Estimates, from a fitted model

ML-estimated high-frequency dielectric constant
NaEr2ClBr6 = 3.15
Gd4Sc2Ti4Se3S14 = 10.5
Ca2AgB5S10 = 5.1
tin calcium selenide (Sn0.75Ca0.25Se) (Fm-3m) = 21.2
cesium sulfide (CsS2) = 3.63
Cs0.9Li0.1CoF3 = 2.23
sodium platinum tungsten chloride (Na6Pt3WCl24) = 3.33
gallium indium phosphide (Ga0.8In0.2P) = 9.1
lithium copper fluoride (LiCuF3) = 2.44
barium hafnium vanadium oxide (BaHfV2O8) = 3.67
platinum bromide (PtBr4) = 5.8
barium yttrium aluminum oxide (BaYAlO4) = 3.52
thulium lead oxide (Tm2Pb2O7) = 4.89
SeF2 = 2.85
Ta2ZnFe9S17 = 11.8
mercury magnesium telluride (Hg0.2Mg0.8Te) = 6.0
CoHfO3 = 4.34
SrGa3P3O13 = 2.61
neodymium niobium telluride (NdNbTe4) = 12.8
calcium copper titanium selenide (CaCu3Ti4Se12) (Im-3) = 15.1
Ge2Sb2SeO4 = 7.1
zinc fluoride (ZnF) = 3.52
Ge3As2 = 20.9
CoTe6Se13 (P-1) = 14.2